| crystal | method | remark | VBO (InAs − GaAs0.5Sb0.5) [eV] |
|---|---|---|---|
| InAs/GaAsSb (Sb content 50%) heterostructure on a (110) InP substrate | ML-HSE06+SOC | this method failed a lab check | -0.2 |